| Formula | Symmetry | Case | Functional | Remark | Result |
|---|---|---|---|---|---|
| TiIn2 | Cmcm | In migration by the vacancy mechanism, path: the easiest | ML-r2SCAN on a learned potential's paths | - | migration barrier 0.50 eV |
| CuZnGaSe₃ | No. 8 | Si-on-Ga substitution | ML-HSE | further charges may be stable | ε(+/0) − E_v 1.22 eV |
| DyY2O4Br | P4/mmm | - | ML-r²SCAN | - | ion-clamped dielectric constant 3.89 |
| BaHo₂PdO₅ | No. 127 | - | ML-HSE | 4f levels left out | predicted E_gap 4.03 eV |
| ML WSi₂N₄ on a ZrSiS electrode | - | - | ML-r2SCAN+rVV10 | - | work of adhesion W_adh for rigid separation 0.32 J/m² |
| amorphous silicon strontium yttrium oxynitride (Si₀.₇₈Sr₀.₁₉Y₀.₀₃O₁.₂₁₈N₀.₃₈₅) | - | - | ML-r²SCAN | a learned potential made the glass | predicted energy gap including band tails 3.58 eV |
| amorphous calcium aluminum oxynitride (Ca₀.₆₂Al₀.₃₈O₀.₆₃₃N₀.₃₇₂) | - | - | ML-r2SCAN+rVV10 | a learned potential made the glass | formation energy per atom -2.38 eV/atom |
| Ca₃Cr₄Os₂O₁₂ | No. 20 | (130) surface plane, from the bulk band edges | ML-r2SCAN+U | - | valence band maximum below the vacuum level 3.96 eV |
| Ca₂Sn₃O₈ | No. 212 | - | ML-HSE | - | predicted E_gap 4.32 eV |
| amorphous Nb₀.₇₂Ga₀.₁₈Se₀.₁ | - | - | ML-r2SCAN+rVV10 | a learned potential made the glass | formation energy per atom -0.22 eV/atom |
| NbTe₂(201̄) [C2/m] grown on CaB₂O₄(101) [Pbcn] | - | - | ML-r2SCAN+rVV10 | this method failed a lab check | work of separation W_sep 0.28 J/m² |
| BaPdGa | Pnma | Ga and Pd on each other's sites, charge: 0 | ML-r²SCAN | - | E_f (close antisite pair) 0.69 eV |
| amorphous W₀.₇₅Al₀.₁₉Y₀.₀₆O₂.₆₂ | - | - | ML-r2SCAN+rVV10 | a learned potential made the glass | Young modulus 40.9 GPa |
| amorphous germanium yttrium aluminum titanium oxynitride (Ge₀.₅₃Y₀.₂₃Al₀.₁₈Ti₀.₀₆O₁.₀₉₃N₀.₄₆₈) | - | - | ML-HSE | a learned potential made the glass | predicted energy gap including band tails 3.72 eV |
| TlBiTi₂S₆ | No. 160 | - | ML-DD-r2SCANH with spin-orbit coupling | - | predicted E_gap 0.95 eV |
| Sc₂Pt₂Ge | No. 15 | (101) surface plane | ML-r²SCAN | - | WF 4.04 eV |
| BaSe(100) [Fm3̄m] covered by K₃AuO(100) [Pm3̄m] | - | - | ML-r2SCAN+rVV10 with HSE06 band edges | - | valence band offset (film relative to the substrate) 0.74 eV |
| La₂Pt₂O₇ | No. 227 | (100) surface plane, from the bulk band edges | ML-r²SCAN | - | valence band maximum below the vacuum level 3.17 eV |
| Lu₂Re₂O₇ | No. 227 | neutral O vacancy defect, μ_O at the O-rich limit | ML-r2SCAN+U | - | formation enthalpy 4.95 eV |
| TaTiP | No. 11 | - | ML-r²SCAN | - | predicted E_gap 0.00 eV |
| bcc tantalum | - | dilute P dopant | ML-r²SCAN | - | solution energy relative to the elemental solute -0.73 eV |
| Ca2Pd6SiAs | Cmm2 | - | ML-r²SCAN | - | ω_p 3.18 eV |
| interface between crystalline Y and amorphous ZrO₂ | - | - | ML-r²SCAN | a learned potential made the glass; this method failed a lab check | effective workfunction Φ_eff 3.51 eV |
| Rb₂IrO₃ | No. 1 | - | ML-HSE | - | static dielectric constant 7.8 |